Estimates from a network trained on simulations for real and hypothetical materials:

Within ML-r2SCAN+rVV10, amorphous germanium-antimony-selenium (10 at.% Ge, 38 at.% Sb and 52 at.% Se) (remark: a learned potential made the glass) is found to have a mean bond length of 2.625 Å.